Estimates for ideal, clean interfaces

At the ML-r2SCAN+rVV10 level, the TiSi2(001) (Fddd)/BeTe(111)B (F-43m) interface (remark: this method failed a lab check: work of separation) shows a work of separation of 1.16 J/m².

At the ML-r2SCAN+rVV10 level, the CoPt(100) (P4/mmm)/Sr2Ru3O10(10-1) (C2/m) interface shows a work of separation of 3.35 J/m².

According to ML-r2SCAN+rVV10, P-62m TaN(10-10) on I-42d CuInS2(110) (remark: this method failed a lab check: work of separation) has a work of separation of 2.31 J/m².

At the ML-r2SCAN+rVV10 level, the Hf2S(10-10) (P6_3/mmc)/In(101) (I4/mmm) interface shows a work of separation of 1.91 J/m².

According to ML-r2SCAN+rVV10, the Tm(0001) (P6_3/mmc)/Sr(10-10) (P6_3/mmc) interface has a work of separation of 1.42 J/m².

According to ML-r2SCAN+rVV10, Cmcm YGe(001) on I-42d CaGeN2(001) (remark: this method failed a lab check: work of separation) has a work of separation of 2.08 J/m².

According to ML-r2SCAN+rVV10, the V(110) (Im-3m)/V3Ge(110) (Pm-3n) interface has a work of separation of 5.06 J/m².

According to ML-r2SCAN+rVV10, the MgSb2O6(001) (P4_2/mnm)/SrSi6N8(100) (Imm2) interface has a work of separation of 3.91 J/m².

According to ML-r2SCAN+rVV10, the ScAl3(110) (Pm-3m)/SrHg(110) (Pm-3m) interface has a work of separation of 1.82 J/m².

According to ML-r2SCAN+rVV10, Fddd TiGe2(111) on R-3m NaRhO2(10-14) (remark: this method failed a lab check: work of separation) has a work of separation of 1.61 J/m².

According to ML-r2SCAN+rVV10, the Co2Al9(101) (P2_1/c)/K3Sb(0001) (P6_3/mmc) interface (remark: this method failed a lab check: work of separation) has a work of separation of 1.07 J/m².

At the ML-r2SCAN+rVV10 level, the CrB4(001) (Pnnm)/Zr(0001) (P6_3/mmc) interface shows a work of separation of 4.24 J/m².

According to ML-r2SCAN+rVV10, I41/amd Mo2N(001) on Pm-3m Fe4N(100) has a work of separation of 4.2 J/m².

At the ML-r2SCAN+rVV10 level, the PrH2(110) (Fm-3m)/ZnF2(100) (P4_2/mnm) interface (remark: this method failed a lab check: work of separation) shows a work of separation of 1.58 J/m².

At the ML-r2SCAN+rVV10 level, P42/mnm TaO2(110) on Ibam Ba2ZnSb2(010) (remark: this method failed a lab check: work of separation) shows a work of separation of 0.83 J/m².

At the ML-r2SCAN+rVV10 level, the Bi2Te2Se(0001) (R-3m)/KBrO3(11-20) (R3m) interface shows a work of separation of 0.22 J/m².